monoclinic S2SnU2 (space group Cm, no. 8) was studied in ML-DFT-r2SCAN, where its bulk modulus K equals 64 GPa.